According to ML-r2SCAN+U, monoclinic AgCo3S2O10 (space group C2/m, no. 12) has a lattice vibrational free energy at 200 K of 68.8 meV per atom. According to ML-r2SCAN, orthorhombic ordered YZr0.5Ti0.5AgO4 (space group Imma, no. 74) has a lattice vibrational free energy at 200 K of 41.3 meV per atom.